A fitted model's guesses for possibly hypothetical materials:

Calculations on Cd0.9375Mg0.0625Se/In0.8125Al0.125Ga0.0625As on Al0.75Ga0.25Sb(001) with ML-HSE06 + SOC (remark: this method failed a lab check) yield a valence band discontinuity ΔEv (positive if higher in Cd₀.₉₃₇₅Mg₀.₀₆₂₅Se) of -0.85 eV. With ML-HSE06 + SOC, we obtain for the interface of Ge with Si₀.₈₇₅Ge₀.₀₉₃₇₅Sn₀.₀₃₁₂₅, coherently strained to (001)-oriented Si₀.₅Ge₀.₅ (remark: this method failed a lab check) a valence band discontinuity ΔEv (positive if higher in Ge) of 0.71 eV. With ML-HSE06 + SOC, we obtain for the interface of InₓGa₁₋ₓP (x = 0.375) with AlₓGa₁₋ₓP (x = 0.3125), coherently strained to (001)-oriented GaAs (remark: this method failed a lab check) a valence band discontinuity ΔEv (positive if higher in In₀.₃₇₅Ga₀.₆₂₅P) of 0.03 eV. Calculations on the interface of InₓGa₁₋ₓN (x = 0.1875) with InₓAl₁₋ₓN (x = 0.25), coherently strained to (0001)-oriented GaN with ML-HSE06 + SOC (remark: this method failed a lab check) yield a valence band discontinuity ΔEv (positive if higher in In₀.₁₈₇₅Ga₀.₈₁₂₅N) of 0.38 eV. Calculations on the interface of MgTe with HgₓCd₁₋ₓTe (x = 0.1875), coherently strained to (001)-oriented CdTe with ML-HSE06 + SOC (remark: this method failed a lab check) yield a valence band discontinuity ΔEv (positive if higher in MgTe) of -0.76 eV. With ML-HSE06 + SOC, we obtain for the interface of InP with Al₀.₉₃₇₅Ga₀.₀₆₂₅As₀.₉₃₇₅P₀.₀₆₂₅, coherently strained to (001)-oriented GaP₀.₅₆₂₅Sb₀.₄₃₇₅ (remark: this method failed a lab check) a valence band discontinuity ΔEv (positive if higher in InP) of 0.12 eV. Calculations on Al0.5Ga0.5As/Al0.9375Ga0.0625P on GaAs(001) with ML-HSE06 + SOC (remark: this method failed a lab check) yield a valence band discontinuity ΔEv (positive if higher in Al₀.₅Ga₀.₅As) of 0.59 eV. With ML-HSE06 + SOC, we obtain for the interface of In₀.₁₈₇₅Ga₀.₈₁₂₅As₀.₉₃₇₅P₀.₀₆₂₅ with In₀.₈₇₅Al₀.₀₆₂₅Ga₀.₀₆₂₅P, coherently strained to (001)-oriented GaAs (remark: this method failed a lab check) a valence band discontinuity ΔEv (positive if higher in In₀.₁₈₇₅Ga₀.₈₁₂₅As₀.₉₃₇₅P₀.₀₆₂₅) of 0.41 eV. With ML-HSE06 + SOC, we obtain for the interface of InAs₁₋ₓPₓ (x = 0.625) with Hg₀.₃₁₂₅Mg₀.₆₈₇₅S₀.₈₇₅Te₀.₁₂₅, coherently strained to (001)-oriented InP (remark: this method failed a lab check) a valence band discontinuity ΔEv (positive if higher in InAs₀.₃₇₅P₀.₆₂₅) of 0.86 eV. With ML-HSE06 + SOC, we obtain for In0.8125Ga0.1875As/Hg0.5Zn0.5S on GaAs(110) (remark: this method failed a lab check) a valence band discontinuity ΔEv (positive if higher in In₀.₈₁₂₅Ga₀.₁₈₇₅As) of 1.31 eV. With ML-HSE06 + SOC, we obtain for Hg0.625Cd0.375Se0.125Te0.875/Hg0.125Mg0.875Se0.375Te0.625 on CdS0.25Te0.75(001) (remark: this method failed a lab check) a valence band discontinuity ΔEv (positive if higher in Hg₀.₆₂₅Cd₀.₃₇₅Se₀.₁₂₅Te₀.₈₇₅) of 0.89 eV. With ML-HSE06 + SOC, we obtain for the interface of HgₓCd₁₋ₓSe (x = 0.625) with InAs₁₋ₓSbₓ (x = 0.0625), coherently strained to (001)-oriented Zn₀.₁₈₇₅Cd₀.₈₁₂₅Se (remark: this method failed a lab check) a valence band discontinuity ΔEv (positive if higher in Hg₀.₆₂₅Cd₀.₃₇₅Se) of -0.37 eV. With ML-HSE06 + SOC, we obtain for the interface of Si₁₋ₓGeₓ (x = 0.84375) with In₀.₁₂₅Al₀.₃₁₂₅Ga₀.₅₆₂₅P₀.₈₇₅Sb₀.₁₂₅, coherently strained to (001)-oriented Si₀.₀₃Ge₀.₉₇ (remark: this method failed a lab check) a valence band discontinuity ΔEv (positive if higher in Si₀.₁₅₆₂₅Ge₀.₈₄₃₇₅) of 0.70 eV. Calculations on In0.625Ga0.375As/Hg0.375Zn0.625S on GaAs(110) with ML-HSE06 + SOC (remark: this method failed a lab check) yield a valence band discontinuity ΔEv (positive if higher in In₀.₆₂₅Ga₀.₃₇₅As) of 1.33 eV. Calculations on the interface of Al₀.₀₆₂₅Ga₀.₉₃₇₅As₀.₄₃₇₅Sb₀.₅₆₂₅ with Al₀.₄₃₇₅Ga₀.₅₆₂₅As₀.₄₃₇₅Sb₀.₅₆₂₅, coherently strained to (001)-oriented InAs with ML-HSE06 + SOC (remark: this method failed a lab check) yield a valence band discontinuity ΔEv (positive if higher in Al₀.₀₆₂₅Ga₀.₉₃₇₅As₀.₄₃₇₅Sb₀.₅₆₂₅) of 0.19 eV. With ML-HSE06 + SOC, we obtain for In0.75Al0.1875Ga0.0625As/AlSb on GaSb(001) (remark: this method failed a lab check) a valence band discontinuity ΔEv (positive if higher in In₀.₇₅Al₀.₁₈₇₅Ga₀.₀₆₂₅As) of -0.22 eV.